Surrogate-model predictions

| formula | method | remark | work of separation (WoS) [J m-2] |
|---|---|---|---|
| rhombohedral KYS2(0001) on top of orthorhombic La3TaO7(110) | ML-predicted r2SCAN+rVV10 | - | 1.72 |
| orthorhombic ZrSi(001) on top of hexagonal SrAg5(10-10) | ML-predicted r2SCAN+rVV10 | - | 2 |
| P-3m1 NiTe2(0001) on P4mm PbTiO3(100) | ML-predicted r2SCAN+rVV10 | this method failed a lab check: work of separation | 0.39 |
| tetragonal TaAs(001) on top of cubic GaSb(100) | ML-predicted r2SCAN+rVV10 | this method failed a lab check: work of separation | 3.04 |
| P42/mnm RuO2(100) on I4/mmm Mn3Ga(001) | ML-predicted r2SCAN+rVV10 | - | 4.06 |
| hexagonal K3Sb(10-10) on top of cubic InAs(110) | ML-predicted r2SCAN+rVV10 | - | 0.52 |
| tetragonal TiH2(101) on top of orthorhombic Cu3Ge(100) | ML-predicted r2SCAN+rVV10 | - | 1.95 |
| Aem2 Ta3S2(010) on I-42m Cu2ZnGeSe4(001) | ML-predicted r2SCAN+rVV10 | this method failed a lab check: work of separation | 0.38 |
| cubic Pd(110) on top of cubic V3Sn(110) | ML-predicted r2SCAN+rVV10 | - | 5.88 |
| rhombohedral Pt3Te4(0001) on top of TaN(11-20) [P-62m] | ML-predicted r2SCAN+rVV10 | - | 0.47 |
| tetragonal BaNb7O9(001) on top of cubic Ti3InN(100) | ML-predicted r2SCAN+rVV10 | - | 3.29 |
| tetragonal Cs2HgO2(001) on top of hexagonal CaAgP(10-10) | ML-predicted r2SCAN+rVV10 | - | 0.61 |
| F-43m InAs(100) on F-43m GaP(100) | ML-predicted r2SCAN+rVV10 | - | 2.05 |
| orthorhombic Ni2Si(100) on top of orthorhombic LiC(011) | ML-predicted r2SCAN+rVV10 | this method failed a lab check: work of separation | 2.66 |
| tetragonal BaNb7O9(001) on top of hexagonal YSF(10-10) | ML-predicted r2SCAN+rVV10 | this method failed a lab check: work of separation | 0.8 |
| cubic Cr(111) on top of tetragonal FePt(101) | ML-predicted r2SCAN+rVV10 | - | 4.16 |